Machine-learning estimates for possibly hypothetical materials:

## Fe (Pm-3n), dilute Ru impurity
ML-DFT (r2SCAN) results
enthalpy of solution from the pure element: 0.3 eV

## Be (R-3m), dilute In impurity
ML-r2SCAN+rVV10 results
enthalpy of solution from the pure element: 2.5 eV

## bcc Nb, dilute Mg impurity
ML-DFT (r2SCAN) results
enthalpy of solution from the pure element: 0.7 eV

## Au (Fm-3m), dilute Zn solute
ML-DFT (r2SCAN) results
enthalpy of solution from the pure element: -0.5 eV